Estimates, from a fitted model

Columns: ML-estimated compression modulus [GPa]; ML-estimated total thermal conductivity [W/(m K)]; ML-estimated atomic volume Ω [Å³]; ML-estimated melting point [K]
SbBrCl8O | 8.3 0.82 28.7 272
Cs0.5312Rb0.2988Cr1.72Te2 | 22.1 0.78 30.3 1201
Al0.92Ti3Ga0.08 | 108 8.0 16.79 1775
Fe0.38Ti2.62O4 | 190 3.55 10.65 1899
Bi2I | 29.1 0.82 38.1 660
Pt3NdP | 157 10.6 17.59 1714
CoSCl2O9 | 26.8 1.74 14.20 501
BaLaO3 | 93 2.23 18.12 2201
B0.67C0.17N0.83 | 119 46.5 9.48 1302
Ba2OF2 | 60 2.04 20.5 1647
Cu2Sr | 48.9 62 21.4 958
Pr1.8Eu0.2Ir2O7 | 186 3.35 12.66 1847
Hf6AlSiSn4 | 124 11.0 20.3 1888
Ru3NaO4 | 189 9.4 10.63 1495
Rb2SeBr6 | 16.1 0.56 32.4 875
MnNd2SiSe4S3 | 57 1.00 23.6 1326
Cu5Fe8 | 132 48.0 12.16 1326
Ga2HgTe4 | 32.2 1.26 31.0 998
MnYF4 | 86 2.30 13.90 1326
GdSiO3 | 139 3.94 12.50 2010
Ti2CSe | 172 21.2 13.44 2540
Zn0.93Fe0.07Se [#216] | 63 5.4 22.7 1560
Sn2Bi2O7 | 167 2.90 13.36 1574
Os2LaB2 | 188 17.1 15.25 2295